Estimates, from a fitted model

For each compound: ML-estimated volume per atom [Å³]; ML-estimated shear modulus [GPa]; ML-estimated bulk modulus [GPa]
orthorhombic AlHf3I (Cmcm): 22.9 39.3 71
TiGaF6: 12.64 34.9 24.6
FeMg2Cs3I9: 40.8 6.7 14.2
K4H4Te2Mo5S23: 23.1 9.5 16.8
ScOsSn3: 21.1 50 108
Sc2Mg2SiS3O13: 13.04 38.7 76
ScVSe1.6S0.4O8: 13.42 31.2 37.7
FeRbH2OF4: 13.16 14.7 24.5
Rh3Yb: 15.82 68 181
Ni8Cl3O10: 11.90 46.0 96
FeTlSrO4: 13.32 53 133
MgSnF6: 13.50 30.5 17.0
Ni2Cu2Ca: 14.88 44.2 101
Cr6Se: 12.74 78 133
PdBa: 30.4 14.9 36.1
Eu6O: 37.1 14.2 22.5